ML-r2SCAN+rVV10 gives a two-layer Cr$_2$Te$_5$ slab (remark: this method failed a lab check) an ideal work of separation of 0.463 J/m^2.
ML-r2SCAN+rVV10 gives a two-layer NbCoTe$_2$ slab (remark: this method failed a lab check) an ideal work of separation of 0.372 J/m^2.
ML-r2SCAN+rVV10 predicts that bilayer InS (remark: this method failed a lab check) has an ideal work of separation of 0.244 J/m^2.
ML-r2SCAN+rVV10 predicts that a two-layer As$_2$S$_2$O slab (remark: this method failed a lab check) has an ideal work of separation of 0.289 J/m^2.
ML-r2SCAN+rVV10 predicts that a two-layer GaMnS$_3$ slab (remark: this method failed a lab check) has an ideal work of separation of 0.294 J/m^2.
ML-r2SCAN+rVV10 predicts that a two-layer Ta$_2$AgS$_4$ slab (remark: this method failed a lab check) has an ideal work of separation of 0.404 J/m^2.
ML-r2SCAN+rVV10 predicts that a two-layer Sb$_2$Se$_2$Te slab (remark: this method failed a lab check) has an ideal work of separation of 0.310 J/m^2.
ML-r2SCAN+rVV10 gives a two-layer TiTeS slab (remark: this method failed a lab check) an ideal work of separation of 0.319 J/m^2.
ML-r2SCAN+rVV10 predicts that a two-layer PtI$_2$O$_6$ slab (remark: this method failed a lab check) has an ideal work of separation of 0.770 J/m^2.
ML-r2SCAN+rVV10 predicts that a two-layer NbVTe$_3$ slab (remark: this method failed a lab check) has an ideal work of separation of 0.337 J/m^2.
ML-r2SCAN+rVV10 gives a two-layer Sb$_2$Se$_3$ slab (remark: this method failed a lab check) an ideal work of separation of 0.302 J/m^2.
ML-r2SCAN+rVV10 gives a two-layer CrOBr slab (remark: this method failed a lab check) an ideal work of separation of 0.251 J/m^2.
ML-r2SCAN+rVV10 gives a two-layer PbBi$_2$S$_4$ slab (remark: this method failed a lab check) an ideal work of separation of 0.280 J/m^2.
ML-r2SCAN+rVV10 gives a two-layer TiTaS$_4$ slab (remark: this method failed a lab check) an ideal work of separation of 0.339 J/m^2.
ML-r2SCAN+rVV10 predicts that a two-layer InSb$_2$S$_4$Cl slab (remark: this method failed a lab check) has an ideal work of separation of 0.412 J/m^2.
ML-r2SCAN+rVV10 predicts that bilayer As2TeO6 (remark: this method failed a lab check) has an ideal work of separation of 0.422 J/m^2.